## Hf₃Sn₇O₂₀ (Cmmm)
ML-DFT (r2SCAN) results
bulk modulus: 214 GPa

## amorphous Nb₂₇.₉Zn₁.₂O₇₀.₉
ML-r2SCAN+rVV10 results
remark: a learned potential made the glass
formation energy per atom: -2.81 eV per atom

## Cd₂ZnS₃ (Fdd2)
ML-DFT (r2SCAN) results
isotropic average of the lattice thermal conductivity tensor at 300 K without isotopic disorder (phonon Boltzmann equation, r2SCAN meta-GGA): 6.8 W m⁻¹ K⁻¹

## AgIn₂AsSe₂ (I-4m2), N_Se
ML-r2SCAN+rVV10 with HSE06 band edges results
remark: further charges may be stable
acceptor level (-1/0) above Ev: 0.24 eV